interface of ZnSe with Al0.25Ga0.75As0.8125Sb0.1875 (substrate: Al0.625Ga0.375P(001)) by ML-HSE06+SOC (remark: this method failed a lab check) => conduction band offset Ec(Al0.25Ga0.75As0.8125Sb0.1875) − Ec(ZnSe) 0.01 eV
KTiCrBiO6 (P-1) by ML-HSE06 => estimated band gap Eg 1.96 eV
(10-11)-oriented NiGa2O4 surface (R-3) by ML-r2SCAN+U => ionization potential 6.13 eV
Co4ZnGa3 (Cmcm) by ML-r2SCAN => bulk modulus 160 GPa
Pb3Y/Al2O3 interface by ML-r2SCAN (remark: a learned potential made the glass; this method failed a lab check) => effective work function 3.78 eV
Ca2GdSbO6 (P2_1/c), vacancy on the oxygen sublattice (V_O) by ML-r2SCAN with HSE06 band edges (remark: further charges may be stable) => (+1/0) level relative to the valence band maximum 2.80 eV
Hg5Cd5Te4S6 (P2) by ML-r2SCAN => high-frequency dielectric constant ε∞ (r2SCAN) 8.9
K2Cd3O4 (Cm) by ML-r2SCAN => bulk modulus 58 GPa
amorphous W65B27Al8 by ML-r2SCAN (remark: a learned potential made the glass) => formation energy 0.11 eV per atom
BL Ta3SiTe6 by ML-r2SCAN+rVV10 (remark: this method failed a lab check) => separation energy per unit area 0.362 J m⁻²
LiGa(CO3)2 (R-3), (10-14) surface by ML-r2SCAN => ionization potential 7.34 eV
SrAl2Se4 (Fddd) by ML-r2SCANh => static εr 8.5
TlIn3Te4 (I422) by ML-r2SCAN => G 13.0 GPa
tetragonal PbTiO3(100)/hexagonal InGaO3(11-20) by ML-r2SCAN+rVV10 with HSE06 band edges => valence band offset Ev(PbTiO3) − Ev(InGaO3) 1.18 eV
CdIn4P4Se (R3m) by ML-r2SCAN => bulk modulus 64 GPa
(0 0 1)-oriented WSb2O6 surface (P-1), from the bulk band edges by ML-HSE06 => ionization potential 7.50 eV
amorphous Ge50Sb17Se33 by an ML model of a learned potential => ρ_mass 4.98 g cm⁻³
interface of MgS with GaP (substrate: GaAs(110)) by ML-HSE06+SOC (remark: this method failed a lab check) => conduction band offset Ec(GaP) − Ec(MgS) -0.46 eV
monoclinic Y2Si2O7(010)/cubic LaPt2(110) by ML-r2SCAN+rVV10 (remark: this method failed a lab check) => work of separation per unit area 2.12 J m⁻²
(02-21)-oriented GaSbTe3 surface (R3m) by ML-RPBE => hydrogen adsorption energy calculated with the RPBE functional 0.35 eV
amorphous Si72Hf28 oxynitride with 79% N by ML-r2SCAN+rVV10 (remark: a learned potential made the glass) => Young's modulus 190 GPa
Fr2AuI7 (I4/mmm) by ML-HSE06 => estimated band gap Eg 1.18 eV
InLi5Al4 (Immm) by ML-r2SCAN => plasma frequency ωp 5.03 eV
ZrO2 (Pbca), W on Zr's site by ML-r2SCAN with HSE06 band edges (remark: further charges may be stable) => (+1/0) level relative to the valence band maximum 3.70 eV
pyrochlore La2Sn2O7(100)/cubic GaP(110), fit 2 by ML-r2SCAN+rVV10 with HSE06 band edges => valence band offset Ev(La2Sn2O7) − Ev(GaP) -2.44 eV
Cd3BeSe4 (I-42m), vacancy on the cadmium sublattice (V_Cd), in the growth that favours it most by ML-r2SCAN with HSE06 band edges (remark: further charges may be stable) => E_form (EF at midgap) 1.37 eV
K3NaCe2S6 (C2/m) by ML-r2SCAN+rVV10 => effective mass of electrons 44 m_e
Rb12MnTeMo3S15 (R3m) by ML-r2SCAN+rVV10 => bulk modulus 17.9 GPa
UPb3 (Pm-3m), (310) surface by ML-RPBE => hydrogen adsorption energy calculated with the RPBE functional 0.28 eV
RuAl(110)/LiTaO3(11−20) stack by ML-r2SCAN+rVV10 with HSE06 band edges => n-type Schottky barrier 1.49 eV
Mn5Fe2O8 (Pnnm) by ML-r2SCAN+U => G 53 GPa
CsNH2SO3 (P2_1/c), neutral vacancy on the cesium sublattice (V_Cs), Cs-rich by ML-r2SCAN => ΔEf 5.64 eV